Machine-learning estimates, not calculations

rhombohedral Ni3S2(10-11)/cubic TiIr3(110)
functional: ML-estimated r2SCAN+rVV10
work of separation: 2.9 J/m²

Pnma NiSi(001) on P63/mmc PtSb(10-11)
functional: ML-estimated r2SCAN+rVV10
work of separation: 2.61 J/m²

cubic VH2(111)/ε-GaSe(0001)
functional: ML-estimated r2SCAN+rVV10
remark: this method failed a lab check: work of separation
work of separation: 0.24 J/m²

hexagonal Re(10-10)/orthorhombic ZrSi(001)
functional: ML-estimated r2SCAN+rVV10
work of separation: 4.06 J/m²